Surrogate-model predictions (not simulated directly).

ML-HSE06 gives a monoclinic TbVO4(110) slab [C2/c] (from the bulk band edges) (remark: 4f levels left out) an ionization potential of 6.79 eV. ML-r2SCAN gives orthorhombic SrAu2(SO4)4 [Fddd] a static k value of 5.72. ML-r2SCAN gives triclinic CeCu2Pd12PbAu4 [P1] a predicted bandgap energy of 0.00 eV. ML-r²SCAN+rVV10 predicts that P-6m2 MoC(10-10) on P-3m1 SrZn2P2(0001) (remark: this method failed a lab check) has a work of separation of 1.43 J m-2. ML-HSE06 predicts that monoclinic ScHPb2O4 [P21] has a predicted bandgap energy of 2.97 eV. ML-r²SCAN+rVV10 with HSE06 band edges predicts that C on the As site in orthorhombic SiAs2 [Pbam] (remark: further charges may be stable) has a charge-state transition level (0/−) referenced to the VBM of 0.36 eV. ML-r²SCAN on a learned potential's paths gives vacancy-mediated C self-diffusion in tetragonal Cr2MnGaC [P4/mmm] (path: the easiest) a migration energy ΔEm of 2.49 eV. ML-r2SCAN gives tetragonal Na2CaTiO4 [I-4] a formation energy per atom of -2.75 eV atom⁻¹.